Wherever a method is named below, the value is a machine-learned estimate of what it would give, not a calculation or measurement. Some random noise has been added.

This section concerns the Rh(001)/spinel-type ZnGa2O4(001) boundary decorated with a sheet density of 1.2e15 nitrogen atoms per cm² (remark: this method failed a lab check: a work of adhesion's change between two substrates), whose relaxed work of separation (impurity left on the energetically preferred surface) in ML-r²SCAN+rVV10 is 0.4 J m⁻².
Checked the ML-HSE06 complex binding energy for neutral pair from neutral constituents (energy released on pairing) for the oxygen-antimony pair (O_F–Sb_F) in cubic CaF2 and got about 1.85 eV.
The value we adopt for the ML-r²SCAN minimum segregation energy (interface minus semiconductor interior, at the most favourable site) of the ScSi/SiGe(110) interface with zinc at a site normally held by Si (remark: an idealized interface) is -1.2 eV.
The entry for an interstitial copper atom at the interface of NbCr2 on Si(001) (remark: an idealized interface) records the ML-r²SCAN interfacial dopant segregation energy as -1.04 eV.
For the nitrogen-chromium pair (N_i–Cr_Ge) in Ge, ML-HSE06 gives the association energy for neutral defects (> 0 is attractive) as 2.5 eV.
For a tellurium–chromium defect pair (Te_O–Crᵢ) in tetragonal SnO, the association energy (neutral pair from neutral constituents, energy cost of separating the pair) expected from ML-HSE06 is -0.5 eV.
In ML-r²SCAN, the work of separation (relaxed separated slabs minus the joined interface, per unit area, with the impurity on its preferred side) associated with an overlayer of Pd(001) on ZrO2(101) (tetragonal zirconia type) with chlorine at 1/4 monolayer coverage at the buried interface (remark: not checked against measurements) is 0.3 J m⁻².
Density functional theory with ML-HSE06 puts the binding energy (positive if they attract) (between neutral defects) for the As(W)-Cl(S) complex in 2H-WS2 at about 2.2 eV.
The ML-r²SCAN number for the work of adhesion (energy per area to part the interface into relaxed surfaces, leaving the impurity where the energy is lower) of Al3Sc(111)/TiSi2(111) (C54 type) with an amount of sulfur equivalent to 0.35 ML between film and substrate (remark: not checked against measurements) is 0.74 J m⁻².
ML-r²SCAN dopant segregation energy (positive if the dopant prefers the semiconductor interior to every interface site) for interstitial scandium at the Pt2Ge/Si(111) interface (remark: an idealized interface): about -3.0 eV.
The ML-HSE06 functional places the binding energy (neutral pair relative to its separate neutral parts, positive if bound) for the nearest-neighbour pair of copper substituting for Mo and tantalum on the Mo sublattice in MoSe2 monolayer at 0.5 eV.
Here the binding energy (positive if they attract) (between neutral defects) for yttrium at the gallium position adjacent to interstitial oxygen in zinc-blende GaAs is given by ML-HSE06 as 0.84 eV.
Next is Ag(111) bonded to rock salt-type VN(001) with hydrogen at a coverage of 0.33 ML in between (remark: not checked against measurements), where ML-r²SCAN puts the work of adhesion (energy per area to part the interface into relaxed surfaces, leaving the impurity where the energy is lower) at 1.0 J m⁻².
For a single tantalum interstitial at an interface site in the a-Sn0.6Zn0.4O1.6/Si(001) stack (remark: an idealized interface; a learned potential made the glass), the energy of segregation (dopant at the optimal interface site minus dopant in the semiconductor) expected from ML-r²SCAN is -0.3 eV.
